Within ML-r²SCAN, orthorhombic Er2Al3N5 [Pca2_1] is found to have a mean lattice thermal conductivity with one isotope of each element at 300 K by the Boltzmann equation in r2SCAN of 9.6 W/(m K).

Within ML-r²SCAN, orthorhombic Cu2NiSiS4 [Pmn2_1] is found to have a mean lattice thermal conductivity with one isotope of each element at 300 K by the Boltzmann equation in r2SCAN of 6.8 W/(m K).

Within ML-r²SCAN, orthorhombic Y2GeO4S [Pbcm] (at 300 kelvin) is found to have an isotopically pure lattice thermal conductivity of 4.1 W/(m K).

Within ML-r²SCAN, monoclinic NaSr3Sb2As [C2/m] (temperature: 300) is found to have a mean lattice thermal conductivity with one isotope of each element at 300 K by the Boltzmann equation in r2SCAN of 1.42 W/(m K).

tetragonal Rb4Sc2Te5S [P4_22_12] was studied in ML-r²SCAN, where its mean lattice thermal conductivity with one isotope of each element at 300 K by the Boltzmann equation in r2SCAN equals 0.39 W/(m K).

tetragonal Li2MgSnS4 [I-42m] was studied in ML-r²SCAN, where its mean lattice thermal conductivity with one isotope of each element at 300 K by the Boltzmann equation in r2SCAN equals 10.4 W/(m K).

tetragonal HfK2Se4 [P-42m] (at 300 kelvin) was studied in ML-r²SCAN, where its isotopically pure lattice thermal conductivity equals 0.55 W/(m K).

Within ML-r²SCAN, cubic Ca4Te2Pb [P2_13] (temperature: 300) is found to have a mean lattice thermal conductivity with one isotope of each element at 300 K by the Boltzmann equation in r2SCAN of 1.05 W/(m K).

orthorhombic SrSn2O5 [Cmcm] (at 300 kelvin) was studied in ML-r²SCAN, where its isotopically pure lattice thermal conductivity equals 2.71 W/(m K).

Within ML-r²SCAN, BaPr2CuO5 [P-1] is found to have a mean lattice thermal conductivity with one isotope of each element at 300 K by the Boltzmann equation in r2SCAN of 2.87 W/(m K).

Within ML-r2SCAN+rVV10, monoclinic Li2ThZn4Sb4As2 [P2_1/c] is found to have a mean lattice thermal conductivity with one isotope of each element at 300 K by the Boltzmann equation in r2SCAN of 1.73 W/(m K).

Within ML-r²SCAN, triclinic Co7Cu2Sn2Se9S [P1] (at 300 kelvin) is found to have an isotopically pure lattice thermal conductivity of 3.8 W/(m K).

Within ML-r²SCAN, monoclinic NaLiGa2Si4O12 [C2] is found to have a mean lattice thermal conductivity with one isotope of each element at 300 K by the Boltzmann equation in r2SCAN of 4.7 W/(m K).

Within ML-r²SCAN, monoclinic AlSbO4 [P2/c] (at 300 kelvin) is found to have an isotopically pure lattice thermal conductivity of 23.7 W/(m K).

Within ML-r2SCAN+rVV10, cubic ordered Hg0.25Cd0.75Se [P-43m] is found to have a mean lattice thermal conductivity with one isotope of each element at 300 K by the Boltzmann equation in r2SCAN of 1.19 W/(m K).

tetragonal AgInSnSe4 [I-4] was studied in ML-r2SCAN+rVV10, where its mean lattice thermal conductivity with one isotope of each element at 300 K by the Boltzmann equation in r2SCAN equals 1.90 W/(m K).

LaAu3O6 [C2/m] (at 300 K) was studied in ML-r2SCAN+U, where its isotopically pure lattice thermal conductivity equals 12.2 W/(m K).

rhombohedral LaSeI [R-3m] (at 300 kelvin) was studied in ML-r2SCAN+rVV10, where its isotopically pure lattice thermal conductivity equals 2.16 W/(m K).

Within ML-r²SCAN, Ba2Pb2Ti3GeO12 [R3m] (at 300 K) is found to have an isotopically pure lattice thermal conductivity of 2.08 W/(m K).

Within ML-r2SCAN+rVV10, CdGa3SiP5 [C2221] (at 300 K) is found to have an isotopically pure lattice thermal conductivity of 22.3 W/(m K).

Within ML-r²SCAN, SrCu2S2 [Pnma] is found to have a mean lattice thermal conductivity with one isotope of each element at 300 K by the Boltzmann equation in r2SCAN of 1.20 W/(m K).

Within ML-r²SCAN, tetragonal ordered Ba0.8Ca0.2F2 [I4/m] (at 300 kelvin) is found to have an isotopically pure lattice thermal conductivity of 3.21 W/(m K).

Within ML-r2SCAN+rVV10, Bi2Mg2Te5 [P-3m1] (at 300 K) is found to have an isotopically pure lattice thermal conductivity of 1.33 W/(m K).

tetragonal In2AlP3 [I-4m2] was studied in ML-r2SCAN+rVV10, where its mean lattice thermal conductivity with one isotope of each element at 300 K by the Boltzmann equation in r2SCAN equals 35 W/(m K).